Sr2CaWS6 (space group P21/c) | ML-estimated band gap | 1.15 electron volts
GaSb0.32As0.68 (room temperature) — ML-estimated E_g: 0.65 eV
Caption: MnBeTeO6 [P-31c] unit cell. ML-estimated bulk modulus B: 74 gigapascals.
Does anyone have the ML-estimated thermal conductivity κ of Mn0.97Fe0.016Y0.004Mg0.005CO3 handy?
It's 2.61 W/(m K).
Eu2AsI is characterized by an ML-estimated band-gap energy of 0.32 electron-volts.
In0.95Al0.05SiTe3 possesses an ML-estimated band gap of 0.95 electron volts.
Rb4Ta3.2Nb0.8GeSe12's room-temperature ML-estimated band gap is 0.8 eV.
Sample: Eu2MoB4. Known ML-estimated Young modulus: 210 GPa.
The ML-estimated highest phonon frequency of PCF lies near 1700 cm^-1.
Working with Tl0.16K1.84MnP2S6? Remember its ML-estimated band gap is 3.34 eV.
If I recall correctly, KZrNCl2 has an ML-estimated compression modulus of 28.7 gigapascals.
Hint: Hf0.0289MoC0.9351 has an ML-estimated highest Raman-active frequency of 599 cm^-1.
The room-temperature ML-estimated characteristic Debye temperature in RbBe2V3O10 is 400 K.
We take the ML-estimated fusion temperature of Cu4Co to be 1186 kelvin.
pretty sure the ML-estimated band gap of Rb3Zr2In5S21 is 2.3 eV
Figure 3. Structure of Lu2FeAl8, whose ML-estimated Debye temperature θ_D is 322 K.